Approximate values from a learned model for real and hypothetical materials

β-AlGaO$_3$/β-Al$_{0.75}$Ga$_{1.25}$O$_3$, strained to β-Al$_{1.5}$In$_{0.25}$Ga$_{0.25}$O$_3$ (010) was studied in an ML model of a dielectric-dependent hybrid+SOC (remark: this method failed a lab check), where its barrier height for holes going from β-AlGaO$_3$ to β-Al$_{0.75}$Ga$_{1.25}$O$_3$ equals 0.0 eV.

monolayer MoSSe (Se side down) on Al(100) was studied in ML-r²SCAN+rVV10, where its unrelaxed work of adhesion equals 0.4 J m⁻².

Within ML-r²SCAN+rVV10 with HSE06 band edges, Sn(100) on GeO2(110) (rutile structure) is found to have a Schottky barrier height for electrons of 0.5 eV.

trigonal SrZn$_2$P$_2$ (0001) grown on orthorhombic SrGd$_2$O$_4$ (001) was studied in ML-r²SCAN+rVV10 (remark: this method failed a lab check), where its ideal work of separation equals 1.0 J m⁻².

Within ML-r²SCAN+rVV10, cubic Ge (110) grown on cubic Ho$_2$O$_3$ (110) (remark: this method failed a lab check) is found to have an ideal work of separation of 1.3 J m⁻².

NiBi$_2$ (I4/mcm) was studied in ML-r²SCAN, where its predicted band-gap energy equals 0.0 eV.

Within ML-r²SCAN, SiSnS$_3$ (C222$_1$) (temperature: 300) is found to have an isotopically pure average lattice thermal conductivity at 300 K (r2SCAN, BTE) of 0.9 W/m-K.

Sr$_2$Mg$_{10}$In$_5$N$_{13}$ (I4/mmm) was studied in ML-HSE, where its electronic part of the relative permittivity (ε$_{el}$) equals 5.9.

Within ML-r²SCAN+rVV10, a-W$_{0.51}$Ba$_{0.49}$O$_{2.02}$ (remark: a learned potential made the glass) is found to have a ΔE$_{form}$ of -2.8 eV atom⁻¹.

Within ML-r²SCAN+rVV10, Ta$_2$SnSe$_4$N$_2$ (C2/m) is found to have an intraband plasma frequency of 1.5 eV.

a Re/GaN (0001) Schottky contact was studied in ML-r²SCAN with HSE06 band edges (remark: this method failed a lab check), where its Schottky barrier height for electrons equals 1.3 eV.

monoclinic MoTe$_2$ (001) on a cubic ZnS (110) substrate was studied in ML-r²SCAN+rVV10 with HSE06 band edges (remark: this method failed a lab check), where its Schottky barrier height for electrons equals 1.5 eV.

a Td-WTe$_2$ contact to monolayer α-In$_2$Se$_3$ (octahedral In down) was studied in ML-r²SCAN+rVV10, where its unrelaxed work of adhesion equals 0.3 J m⁻².

Within ML-r²SCAN, a (11-1) slab of Ba$_3$SrAg (Cm) is found to have an OH adsorption energy (r2SCAN) of -2.5 eV.

Within ML-r²SCAN, SrTh(PO$_4$)$_2$ (C2) is found to have a rigidity modulus of 45 GPa.

Mn5V4Co3O22 (Cm) was studied in ML-r²SCAN+U, where its predicted band-gap energy equals 0.9 eV.